crystal, space group, theory, result
orthorhombic MoAlO3, #55, ML-r2SCAN+U, electron effective mass 1.2 m₀
CaLaO2I, Cmcm, ML-r2SCAN+rVV10, predicted energy gap 3.8 eV